Values estimated by a neural network for possibly hypothetical materials (not simulated directly)

ML-r2SCAN+rVV10 gives Ta0.93Ti0.07O2.46 glass (remark: a learned potential made the glass) a Young's modulus of 93 GPa.

ML-r2SCAN+rVV10 gives amorphous As oxynitride with 30% N (remark: a learned potential made the glass) a density of 4.31 g/cm³.

ML-r2SCAN+U and HSE06 predicts that UCrCsO6 in P21/c has an electronic permittivity of 3.31.

ML-DFT-r2SCAN gives the (100) surface of TcAg8Ge7Si8P24 in Cm an ionization energy of 5.06 eV.

ML-r2SCAN+rVV10 predicts that P-62m TaN(11-20) on Cmcm NiB(111) (remark: this method failed a lab check) has a work of separation of 2.31 J/m².

ML-DFT-r2SCAN predicts that Zr2Pu12Ge3Sb3Te8 in P1 has a bulk modulus of 55 GPa.

ML-DFT-r2SCAN predicts that V3Sr5O12Br in Pbca has a mean electron mass of 22.5 m_e.

ML-r2SCAN+rVV10 gives BiHgBa2P in P21/m a bulk modulus of 30.6 GPa.

ML-DFT-r2SCAN predicts that Au2Ru7Ni3Cr(100) in I4/mmm has a work function of 4.72 eV.

ML-RPBE gives CuRhBa2Sb2(11-23) in P-6m2 an adsorption energy of H by RPBE of -0.31 eV.

ML-DFT-r2SCAN predicts that largely disordered SrZr on amorphous Al2O3 with 2 O/nm² between them (remark: a learned potential made the glass) has a unrelaxed work of separation of 3.38 J/m².

ML-r2SCAN+rVV10 with HSE06 band edges predicts that rhombohedral SrSn2As2(0001) deposited on rhombohedral AlF3(01-12) (remark: this method failed a lab check) has an electron barrier of 1.37 eV.